A fitted model's guesses for real and hypothetical materials:

ML-DFT (r2SCAN) run on rhombohedral TiAl3Ga6Cu2 in R-3m, Ga–Cu exchange defect, charge: 0 finished: energy to exchange two nearby atoms = 0.5 eV
ML-DFT (r2SCAN) run on Ir6Zn5Si in Immm, Ir and Zn on each other's sites, charge: 0 finished: energy to exchange two nearby atoms = 0.9 eV
ML-DFT (r2SCAN) run on orthorhombic ZnCN2 in Pna2_1, C–Zn exchange defect, charge: 0 finished: energy to exchange two nearby atoms = 4.6 eV
ML-DFT (r2SCAN) run on orthorhombic KSi3As2P in Pbam, As–Si exchange defect, charge: 0 finished: energy to exchange two nearby atoms = 1.4 eV
ML-DFT (r2SCAN) run on tetragonal BaBeO2 in I-42d, Ba–Be exchange defect, charge: 0 finished: energy to exchange two nearby atoms = 5.4 eV
ML-DFT (r2SCAN) run on MgZnSi in Cmmm, Si and Zn on each other's sites, charge: 0 finished: energy to exchange two nearby atoms = 0.4 eV
ML-DFT (r2SCAN) run on TaNiRuPd in Pmmm, Ni and Ru on each other's sites, charge: 0 finished: energy to exchange two nearby atoms = -0.1 eV
ML-r2SCAN+U run on triclinic Ti2Be3O8 in P-1, Ti–Be exchange defect, charge: 0 finished: energy to exchange two nearby atoms = 1.2 eV